ML estimates for known or invented materials (not first-principles results).

Calculations on La₃AgAl₂ (No. 123) with ML-r²SCAN yield an elastic constant C12 of 40 GPa.

Calculations on Ca₂MgTaO₆ (No. 143) with ML-r²SCAN yield a vibrational contribution to the free energy at 600 K of -61 meV/atom.

Calculations on ScHfSi (No. 26) with ML-r²SCAN (remark: probably metallic, and in good metals electrons carry most of the heat) yield a minimal lattice thermal conductivity (k_min) of 0.86 W/m-K.

With ML-r²SCAN, we obtain for BeCr₄Co₆Ge₄S₂₀ (No. 1) (absolute temperature 300 K) a phonon frequency below which 50% of the heat is carried of 51.6 1/cm.

Calculations on Mg₁₃TlIn₄Au₃ (No. 47) with ML-r²SCAN yield an interband imaginary permittivity ε″ at 1.5 eV of 31.1.

With ML-r2SCAN and HSE06, we obtain for CsKP₆I₄Cl₄ (No. 2) an IR intensity of the most intense mode of 303 km/mol.

Calculations on CsLi₂TaRuBr₁₂ (No. 6) with ML-r2SCAN+rVV10 yield an elastic constant C12 of 8 GPa.

Calculations on La3Sc3Ag6Sb8 (I-4m2) with ML-r²SCAN yield a vibrational contribution to the free energy at 1000 K of -496 meV/atom.

With ML-r2SCAN+rVV10 shifted to the HSE06 gap, we obtain for K₂GdScS₄ (No. 164) a birefringence Δn at long wavelengths of 0.131.

Calculations on Ba₂TiCr₄W₉O₂₈ (No. 9) with ML-r2SCAN+U yield a Θ_D of 441 K.

Calculations on Mg₃FGe₂O₈ (No. 26) with ML-r2SCAN+U yield an E-modulus of 127 GPa.

Calculations on Sc₄HfRh₅ (No. 123) with ML-r²SCAN yield a plasma frequency along the direction where it is highest of 4.82 eV.